CuGaP in P3, no. 143 by ML-r²SCAN+rVV10 -> states at Fermi level with spin-orbit coupling 0.125 per eV per atom
ScZrCu in Fmmm, no. 69 by ML-r²SCAN -> reflectance (dip in reflectance) 50.9 %
MgZrTeO6 in P312, no. 149 by ML-r²SCAN -> electron mass (in the ab plane) 0.54 m_e
K3Rb3P2Se2O6 in C2, no. 5 by ML-r²SCAN -> elastic constant (C44) 10.9 GPa
Rh2O2F3 in C2/c, no. 15 by ML-r²SCAN -> cohesive energy 4.12 eV/atom
Rb2TiTe2S in Cmcm, no. 63 by ML-r²SCAN -> r2SCAN gap without the coupling 0.81 eV
SrCa2Te3 in Immm, no. 71 by ML-HSE06 -> estimated least direct gap with spin-orbit coupling 2.77 eV
In0.5625Ga0.4375As/In0.5Al0.5As0.25P0.75 on InAs0.875P0.125(001) by ML-HSE06 + SOC -> estimated second layer's gap 1.39 eV